sodium strontium technetium nitride NaSr<sub>2</sub>TcN<sub>4</sub> (No. 11) by ML-r2SCAN => hole effective mass m<sub>p</sub>* 2.93 m₀
C<sub>11</sub>H<sub>13</sub>N<sub>3</sub>O<sub>3</sub> (No. 4) by ML-r²SCAN+rVV10 => hole effective mass m<sub>p</sub>* 9.6 m₀
Ba<sub>2</sub>FeO<sub>6</sub>S (No. 139) by ML-r²SCAN+U => hole effective mass m<sub>p</sub>* 5.0 m₀
Cl<sub>2</sub>Mo<sub>2</sub>O<sub>8</sub>TmY (No. 14), carriers: holes by ML-HSE06 with spin-orbit coupling where it matters, averaged at 300 K, over all directions => average hole effective mass (HSE06) 2.31 m₀
sodium iron molybdenum selenide Na<sub>5</sub>FeMoSe<sub>7</sub> (No. 156) by ML-r2SCAN => hole effective mass m<sub>p</sub>* 2.37 m₀
Fe<sub>3</sub>In<sub>3</sub>O<sub>12</sub>SrTi (No. 99) by ML-r²SCAN+U => hole effective mass m<sub>p</sub>* 1.38 m₀
Bi<sub>2</sub>Li<sub>2</sub>Nb<sub>2</sub>O<sub>14</sub>Zr<sub>3</sub> (No. 2) by ML-r²SCAN+rVV10, without spin-orbit coupling, averaged at 300 K, over all directions => mean hole effective mass m<sub>h</sub>* 3.20 m₀
Li4MoO5 (I4) by ML-r²SCAN+U => hole effective mass m<sub>p</sub>* 3.8 m₀